Rough figures, taken from calculations and perturbed at random

approximate HSE06 run on tetragonal SrTiO3, interstitial Cl diffusion, charge state -1 finished: barrier to long-range migration in three dimensions = 1.36 eV
approximate r2SCAN run on ZnS (space group F-43m), In migration by the interstitial mechanism, zinc-blende, charge +1 finished: barrier to long-range migration in three dimensions = 0.17 eV
approximate r2SCAN run on rutile SnO2, interstitial W diffusion, charge state +3, unpaired electrons: 1 (remark: r2SCAN's barrier changed by +0.36 eV from the smaller supercell to the larger, so it may not be converged in the cell's size; In r2SCAN, at the lowest form, a mostly filled level lies 0.40 eV above the host's conduction edge, so with that method's gap the defect may not hold this charge there) finished: migration energy for two-dimensional diffusion in the (0 0 1) plane = 1.74 eV
approximate r2SCAN run on TaN (space group P-6m2), W migration by the vacancy mechanism, WC-type, on Ta's site, paired with a vacancy of Ta finished: E_mig along [0 0 1] = 4.01 eV
approximate HSE06 run on InP (space group F-43m), As migration by the vacancy mechanism, zinc-blende, on P's site, paired with a vacancy of P, charge +1 finished: barrier to long-range migration in three dimensions = 2.14 eV
approximate HSE06 run on zinc-blende GaP, vacancy-assisted diffusion of substitutional Se on P sites, charge state +2 (remark: The guest and the vacancy have formal charges of one sign, so they may repel, and be kept together only by the definition; The lowest form's or the saddle's largest moves, in the smaller cell and then in HSE06, add up to over 0.8 Å, so HSE06's value is less sure) finished: barrier to long-range migration in three dimensions = 3.27 eV
approximate r2SCAN run on C (space group Fd-3m), Hf migration by the interstitial mechanism, diamond-cubic, charge 0 finished: barrier to long-range migration in three dimensions = 3.96 eV
approximate r2SCAN run on fluorite-type CaF2, interstitial Au diffusion, charge state -1 (remark: In r2SCAN a form with the displaced host atom further from the guest, or the host further rearranged, lies up to 0.6 eV below the lowest compact form; The lowest form's or the saddle's largest moves, in the smaller cell and then in HSE06, add up to over 0.8 Å, so HSE06's value is less sure) finished: migration energy for two-dimensional diffusion in the (1 1 1) plane = 0.16 eV